Task: estimate the ML-DFT (r2SCAN) result for Co$_{4}$RuPd (No. 216).
Answer: shear modulus G 92 GPa